# Machine-learning estimates for possibly hypothetical materials (not simulated directly)

We ran ML-r²SCAN+rVV10 with HSE06 band edges on the Sb self-interstitial (Sb_i) in Sb2Se3 (Pnma) (at the defect's most favorable μ limit) (remark: further charges may be stable) and found that its midgap formation energy is 1.28 eV.

When the Ca self-interstitial (Ca_i) in Ba2CaP2 (Ibam) (at the defect's most favorable μ limit) is calculated with ML-r²SCAN+rVV10 with HSE06 band edges (remark: further charges may be stable), the midgap formation energy is 0.89 eV.

When a Ge substitutional on P (Ge_P) in CsMg4P3 (P4/mmm) (at the defect's most favorable μ limit) is calculated with ML-r²SCAN+rVV10 with HSE06 band edges (remark: further charges may be stable), the midgap formation energy is 1.00 eV.

We ran an ML model of the study of a defect (r²SCAN+rVV10, against HSE06's band edges) on Sn on Sb's site in LiBeSb (F-43m) (remark: further charges may be stable) and found that its ΔHf of the defect at EF = E_VBM + Eg/2 in its most favorable growth limit is 0.13 eV.

When a C substitutional on N (C_N) in Mg2NbN3 (C2/c) (at the defect's most favorable μ limit) is calculated with ML-r²SCAN with HSE06 band edges (remark: further charges may be stable), the midgap formation energy is 1.73 eV.

When an As substitutional on S (As_S) in MgSbS2Cl (C2/m) is calculated with an ML model of the study of a defect (r²SCAN+rVV10, against HSE06's band edges) (remark: further charges may be stable), the ΔHf of the defect at EF = E_VBM + Eg/2 in its most favorable growth limit is 1.00 eV.

When an In substitutional on Cd (In_Cd) in Cd5TeS4 (I-4m2) (at the defect's most favorable μ limit) is calculated with ML-r²SCAN+rVV10 with HSE06 band edges (remark: further charges may be stable), the midgap formation energy is -0.24 eV.

We ran ML-r²SCAN with HSE06 band edges on Te vacancy in NaLiZnTe2 (P3m1) (in the growth that favours it most) (remark: further charges may be stable) and found that its midgap formation energy is 1.71 eV.

When tin on the terbium site in SnTb2O5 (Cmcm) (in the growth regime where the defect forms most readily) is calculated with ML-r²SCAN with HSE06 band edges (remark: further charges may be stable), the midgap formation energy is -0.34 eV.

When interstitial S in Ge2SeS (Pmn21) (in the growth that favours it most) is calculated with ML-r²SCAN+rVV10 with HSE06 band edges (remark: further charges may be stable), the midgap formation energy is 1.75 eV.

We ran ML-r²SCAN with HSE06 band edges on a thulium atom occupying a gallium lattice site in Ga2MgGeN4 (I-42m) (in the growth regime where the defect forms most readily) (remark: further charges may be stable) and found that its midgap formation energy is 1.41 eV.

We ran an ML model of the study of a defect (r²SCAN, against HSE06's band edges) on an O substitutional on Se (O_Se) in AgCuHgSiSe4 (I-4) (remark: further charges may be stable) and found that its ΔHf of the defect at EF = E_VBM + Eg/2 in its most favorable growth limit is 1.67 eV.

When Mg on Sr's site in SrIn2O4 (Pnma) (in the growth that favours it most) is calculated with ML-r²SCAN with HSE06 band edges (remark: further charges may be stable), the midgap formation energy is 1.09 eV.

We ran ML-r²SCAN with HSE06 band edges on a Mg substitutional on Pr (Mg_Pr) in orthorhombic perovskite PrInO3 (at the defect's most favorable μ limit) (remark: further charges may be stable) and found that its midgap formation energy is 1.19 eV.

We ran ML-r²SCAN with HSE06 band edges on a Ba vacancy defect (v_Ba) in Ba2GeO4 (P21/c) (at the defect's most favorable μ limit) (remark: further charges may be stable) and found that its midgap formation energy is -0.05 eV.

We ran ML-r²SCAN+rVV10 with HSE06 band edges on a F substitutional on Te (F_Te) in α-GaGeTe (at the defect's most favorable μ limit) (remark: further charges may be stable) and found that its midgap formation energy is 1.50 eV.